Estimates from a network trained on simulations for known or invented materials (not first-principles results):

With ML-r2SCAN, we obtain for the lithium indium vanadium oxide Li3InV2O8 (space group #178) (at 300 kelvin) a lattice thermal conductivity κ_pure of isotopically pure material of 3.00 W/m-K.

With ML-r2SCAN, we obtain for non-crystalline Ni–Zr–Co–P (54 at.% Ni, 27 at.% Zr, 13 at.% Co and 6 at.% P) (remark: a learned potential made the glass) a mass density of 8.01 g/cc.

Calculations on WMgAuGaTe4 (space group #82) with ML-r²SCAN+rVV10 yield an isotopically pure average lattice thermal conductivity at 300 K (r2SCAN, BTE) of 0.71 W/m-K.

Calculations on BaAg2TeO6 (space group #14) with ML-r2SCAN yield an effective hole mass of 4.4 m₀.

With ML-r²SCAN+rVV10, we obtain for Al0.52B0.27Ge0.16Ti0.05Ox glass (remark: a learned potential made the glass) a formation energy of -2.75 eV atom⁻¹.

Calculations on the (001) face of titanium cobalt silicide TiCoSi (space group #62) with ML-r2SCAN yield a γ_surf of 2.75 J/m2.

With ML-r²SCAN+rVV10, we obtain for the barium thorium phosphide BaThP2 (space group #141) a low-frequency dielectric constant of 38.2.

Calculations on ordered In0.8Al0.2N (space group #82) with ML-r²SCANh (remark: without LO-TO splitting) yield a highest-frequency Γ mode without LO–TO splitting of 680 cm-1.

With ML-r2SCAN, we obtain for BaGe2 (space group R-3m) a K_0 of 46.6 GPa.

Calculations on a Be2Fe/InAlP2 (001) Schottky junction with ML-r²SCAN with HSE06 band edges (remark: this method failed a lab check) yield an electron barrier height of 0.98 eV.

With ML-HSE06, we obtain for amorphous Si71Mg21La8 oxide (remark: a learned potential made the glass) a predicted band gap E_g including band-tail states of 5.63 eV.

Calculations on Na3BaCa2BiSb2 (space group #38) with ML-HSE06 yield a predicted bandgap of 1.35 eV.

With ML-r²SCAN+rVV10 with HSE06 band edges, we obtain for MgAl2Se4 (0001) (R-3m) on a Te3SeO8 (001) (P-1) substrate a barrier height for holes going from MgAl2Se4 to Te3SeO8 of 1.49 eV.

Calculations on Ce2UTl2SeS6 (space group P1) with ML-r²SCAN+rVV10 yield a predicted bandgap of 0.40 eV.

With ML-PBEsol with spin–orbit coupling, we obtain for the hafnium silver nitride HfAg2N3 (space group #164) a resistivity ρ at 300 K of 50 μΩ-cm.

Calculations on LiCaFeCoF12 (space group #15) (at 300 kelvin) with ML-r²SCAN+U yield a lattice thermal conductivity κ_pure of isotopically pure material of 1.24 W/m-K.